Estimates, from a fitted model

For each compound: ML-estimated average volume per atom [Å³ per atom]; ML-estimated highest phonon frequency ω_max [cm^-1]; ML-estimated formation enthalpy [eV/atom]
Y₃Ga₂, 25.9 200 -0.64
K₂Bi₈Te₁₃, 34.6 140 -0.32
La₅Cu₆.₃₃S₅.₉₅Se₁.₀₅O₄, 17.56 500 -2.0
Sr2Co0.8Mn0.2O6H6, 9.61 3600 -1.7
Zr₂Ba₅N₆, 21.1 660 -1.2
Sm₂Au₅Cl₂₁, 28.0 390 -1.0
Al₂RhN₄Cl₇O₄ (P1̄), 21.3 1500 -1.0
EuCrO₄F, 14.06 950 -2.7
Ni3ZnIr2O9, 10.09 690 -1.1
Ce3Fe4V3Bi3O24, 13.65 850 -2.3
Nd₃MnSb₅, 26.5 190 -1.0
Na₄PdMn₂F₁₂, 12.95 620 -2.7
K2HfCl6 (Fm-3m), 27.8 330 -2.3
Rb2CrCu2S4, 23.0 420 -0.9
KVZnO₄, 16.08 910 -2.3
O₂₂Ta₄Te₃Zn₃, 11.64 880 -2.1
Pd₃S₂Cl₂ (Imma), 21.0 470 -0.51
La₄Cd₅Ge₄O₂₂, 14.09 780 -2.4
NbCoS₂, 15.61 420 -0.9
SrCaAsP₂O₉, 12.89 1200 -2.7
TmMnSi, 18.12 330 -0.64
Ca2H (I4/mcm), 25.9 520 -0.31
IrC₂S₃NF₈, 15.94 1800 -1.1
KLiH₄S₂Br₁.₂N₀.₈O₆ (P2₁), 13.49 2700 -1.3
Mn₃Ta₂H₂₄S₈N₁₂, 11.51 2700 -0.34
Mo₂H₁₄RuBr₄O₆ (P2₁/c), 12.78 2700 -0.8
Rb₂ReS₆ (Fm3̄m), 26.9 500 -0.76
C₂ZnO₁₂, 14.73 1800 -0.48
Cd₂C₇Br₃N₇, 20.6 2200 0.24
AlCo2HO5 (Pnma), 8.72 1600 -1.9
AgCu3As2Cl3, 20.3 280 -0.48
C₇Se₂N₂I₅, 25.7 1900 0.45